Output of a DFT surrogate (not calculations):

At the ML-r²SCAN level, CuPbO3 [Pm] shows an E_f of -0.84 eV atom⁻¹.

At the ML-r2SCAN+rVV10 level, Sn3EuCe3Cl4O6 [Pmma] shows an E_f of -2.67 eV atom⁻¹.

At the ML-r2SCAN+rVV10 level, TlLaSnS3 (thallium lanthanum tin sulfide) [P2_1/m] shows an E_f of -1.30 eV atom⁻¹.

According to ML-r²SCAN, intermetallic Y5Ba2Ga [I4/mcm] has an E_f of -0.07 eV atom⁻¹.

At the ML-r²SCAN level, intermetallic VTa11 [Cmmm] shows an E_f of 0.03 eV atom⁻¹.

According to ML-r2SCAN+U, W2ZnSrBa4O12 [R-3] has an E_f of -2.87 eV atom⁻¹.

According to ML-r2SCAN+rVV10, Co2LaSbN [Cmcm] has an E_f of -0.60 eV atom⁻¹.

According to ML-r2SCAN+rVV10, In2Te2Se [I4_1md] has an E_f of -0.46 eV atom⁻¹.